Neural-network predictions for known or invented materials (not calculations)

Yb3Ag4Ge6 (C2/m); ML-r²SCAN; ω_p 2.78 eV
tetragonal Ba2ZnN2(110)/MgSe(110) (F-43m) heterojunction; ML-r2SCAN+rVV10 with HSE06 band edges; VBM of Ba2ZnN2 relative to MgSe 1.15 eV
Hg2Cr2O8·H2O(10-2) (C2/c), from the bulk band edges; ML-HSE; ionization energy 8.21 eV
BaAu2Al2(103) (I4/mmm); ML-r2SCAN+rVV10; workfunction 3.32 eV
glassy AlSiLaOx (Al:Si:La = 53:29:18); ML-r²SCAN (remark: a learned potential made the glass); predicted band gap including tail states 4.28 eV
β-Al0.75Ga1.25O3–β-Al0.5In0.25Ga1.25O3 heterointerface, coherently strained to (−201)-oriented β-Ga2O3; an ML model of a dielectric-dependent hybrid + SOC (remark: this method failed a lab check); VBM of β-Al0.75Ga1.25O3 relative to β-Al0.5In0.25Ga1.25O3 -0.26 eV
ReIn26P26Se (F-43m); ML-r2SCAN+rVV10; enthalpy of formation -0.29 eV/atom
CuZn(110) on C(110) (diamond structure); ML-r2SCAN+rVV10 with HSE06 band edges; electron injection barrier 4.18 eV